Cd2F7Rb3 (space group No. 139) by ML-r2SCAN => DOS effective mass md* of the conduction band 0.6 m₀